Lab notebook, p. 12: O₂SnC₂, ML-estimated band gap = 1.63 electronvolts
Lab notebook, p. 12: GeN, ML-estimated static dielectric constant ε(0) = 10.4
Lab notebook, p. 12: Ag₁₁.₈Cu₀.₂Sb₄S₁₃ (I4̄3m), ML-estimated thermal conductivity = 0.182 W m⁻¹ K⁻¹
Lab notebook, p. 12: CsCa0.97Tm0.03Cl3, ML-estimated band gap = 8.16 electronvolts
Lab notebook, p. 12: Na2PHO4, ML-estimated band gap = 6.67 electronvolts
Lab notebook, p. 12: NaGe₂, ML-estimated band gap = 0.88 electronvolts
Lab notebook, p. 12: Rb₂SrDy₂Te₅, ML-estimated band gap = 2.42 electronvolts
Lab notebook, p. 12: Nd2Sn2S7, ML-estimated modulus of compression = 71 GPa
Lab notebook, p. 12: C3N, ML-estimated ΔH_f = 0.17 eV atom⁻¹
Lab notebook, p. 12: Zn₄C, ML-estimated Young's modulus = 153 gigapascals
Lab notebook, p. 12: Co₅As, ML-estimated Young's modulus = 184 gigapascals
Lab notebook, p. 12: SbTl₃Se₃, ML-estimated thermal conductivity = 0.348 W m⁻¹ K⁻¹